Estimated by a model fitted to DFT

formula, functional, remark, work of separation [J m⁻²]
FeNi3(111)/Na2O(111) interface, ML-predicted r2SCAN+rVV10, this method failed a lab check: work of separation, 0.7
Tb(10-10)/Nd2O3(01-11) interface, ML-predicted r2SCAN+rVV10, this method failed a lab check: work of separation, 1.7
CaF2(110)/AgInO2(01-12) interface, ML-predicted r2SCAN+rVV10, -, 0.7
Ni3S2(21-31)/Bi2O2Te(103) interface, ML-predicted r2SCAN+rVV10, this method failed a lab check: work of separation, 0.6
RbHoO2(0001)/Pd3P2S8(0001) interface, ML-predicted r2SCAN+rVV10, -, 0.6
HfTe3(001)/FeNi3(110) interface, ML-predicted r2SCAN+rVV10, -, 1.8
ScSi(111)/HfN(100) interface, ML-predicted r2SCAN+rVV10, -, 2.1
P4132 Ta3Al2C(100) on Ibam Ba2ZnBi2(010), ML-predicted r2SCAN+rVV10, this method failed a lab check: work of separation, 1.7